Surrogate-model predictions for known or invented materials (not calculations).

According to ML-DFT-r2SCAN, SrLa$_{2}$Ga$_{2}$O$_{7}$ (I4/mmm, #139) has an ionic contribution to the dielectric constant of 29.

At the ML-DFT-r2SCAN level, MgCa$_{4}$O$_{5}$ (I4/m, #87) shows an ionic contribution to the dielectric constant of 18.

According to ML-DFT-r2SCAN, SrNd$_{4}$Si$_{3}$O$_{13}$ (P6$_{3}$, #173) has an ionic contribution to the dielectric constant of 11.

According to ML-DFT-r2SCAN, Na$_{3}$AgSn$_{2}$F$_{12}$ (Cm, #8) has an ionic contribution to the dielectric constant of 4.5.

According to ML-r2SCAN and r2SCAN+rVV10, Ca$_{6}$SSe$_{5}$ (C2/m, #12) has an ionic contribution to the dielectric constant of 6.

According to ML-DFT-r2SCAN, Rb$_{6}$TeO$_{6}$ (R-3, #148) has an ionic contribution to the dielectric constant of 5.

At the ML-r2SCAN and r2SCAN+rVV10 level, AlTlBi$_{6}$Te$_{6}$Se$_{6}$ (R3, #146) shows an ionic contribution to the dielectric constant of 54.

According to ML-r2SCAN+U and HSE06, Ba2Pt3O8 (C2/m) has an ionic contribution to the dielectric constant of 5.

According to ML-r2SCAN+U and HSE06, Ca$_{2}$VTaO$_{6}$ (C2/c, #15) has an ionic contribution to the dielectric constant of 20.

According to ML-DFT-r2SCAN, Nd$_{7}$InP$_{8}$S$_{32}$ (P2$_{1}$/c, #14) has an ionic contribution to the dielectric constant of 5.

At the ML-DFT-r2SCAN level, Sc$_{2}$Hf$_{2}$O$_{7}$ (Fd-3m, #227) shows an ionic contribution to the dielectric constant of 53.

At the ML-DFT-r2SCAN level, SrNb$_{2}$O$_{6}$ (strontium metaniobate) (Pbam, #55) shows an ionic contribution to the dielectric constant of 58.

According to ML-r2SCAN+U and HSE06, Ba3Fe3TaSi2O14 (P321) has an ionic contribution to the dielectric constant of 11.

According to ML-r2SCAN+U and HSE06, ZnAlO$_{4}$ (Imma, #74) has an ionic contribution to the dielectric constant of 5.

At the ML-r2SCAN+U+rVV10 and HSE06 level, K$_{3}$Mn$_{2}$Br$_{9}$ (Cmc2$_{1}$, #36) shows an ionic contribution to the dielectric constant of 3.9.

According to ML-DFT-r2SCAN, Ag2C2 (P-1) has an ionic contribution to the dielectric constant of 2.7.

At the ML-DFT-r2SCAN level, Hf$_{2}$Pt$_{3}$Se$_{4}$O$_{6}$ (Pnnm, #58) shows an ionic contribution to the dielectric constant of 7.

According to ML-r2SCAN+U and HSE06, Ni$_{3}$InCoO$_{6}$ (R-3c, #167) has an ionic contribution to the dielectric constant of 6.

At the ML-r2SCAN+rVV10 and HSE06 level, MgMnTe2 (P-4m2) shows an ionic contribution to the dielectric constant of 2.1.

At the ML-r2SCAN+U and HSE06 level, Tb2Sn(SO4)2(TeO3)2 (P-1) shows an ionic contribution to the dielectric constant of 6.

According to ML-r2SCAN+U and HSE06, Mn2As2O5 (P-1) has an ionic contribution to the dielectric constant of 5.

At the ML-DFT-r2SCAN level, K$_{3}$Ga$_{2}$F$_{9}$ (P6$_{3}$/mmc, #194) shows an ionic contribution to the dielectric constant of 5.

At the ML-r2SCAN+U and HSE06 level, FeOF (iron oxyfluoride) (Pmn2$_{1}$, #31) shows an ionic contribution to the dielectric constant of 10.

At the ML-DFT-r2SCAN level, LiBeN (R3m) shows an ionic contribution to the dielectric constant of 5.

According to ML-DFT-r2SCAN, Cs$_{2}$Tl$_{3}$Fe$_{5}$O$_{10}$ (P4$_{2}$/mnm, #136) has an ionic contribution to the dielectric constant of 12.

According to ML-r2SCAN and r2SCAN+rVV10, Bi2SrSe4 (R-3m) has an ionic contribution to the dielectric constant of 24.

According to ML-DFT-r2SCAN, CuZr$_{3}$Br$_{6}$ (Cmmm, #65) has an ionic contribution to the dielectric constant of 2.6.

At the ML-r2SCAN and HSE06 level, Rb$_{2}$SiF$_{6}$ (rubidium fluosilicate) (Immm, #71) shows an ionic contribution to the dielectric constant of 3.0.

According to ML-r2SCAN+U and HSE06, Ca$_{2}$OCl$_{2}$ (Ibam, #72) has an ionic contribution to the dielectric constant of 7.

According to ML-PBEsol+U, Y$_{2}$WO$_{6}$ (yttrium oxytungstate) (C2/c, #15) has an ionic contribution to the dielectric constant of 14.

According to ML-r2SCAN and r2SCAN+rVV10, GeC$_{2}$Se$_{3}$S$_{3}$ (R3, #146) has an ionic contribution to the dielectric constant of 1.1.

According to ML-DFT-r2SCAN, LaYAl2O6 (Pmn21) has an ionic contribution to the dielectric constant of 17.